| formula | symmetry | theory | N(EF) with SOC [per eV per atom] |
|---|---|---|---|
| YPt₂CuIn | #119 | ML-r²SCAN | 0.412 |
| La₂IrIn | #11 | ML-r²SCAN | 0.72 |
| Pb₃Rh₂HfO₉ | #164 | ML-r²SCAN | 0.326 |
| Sr₂Cu₄Al₅ | #69 | ML-r²SCAN | 0.339 |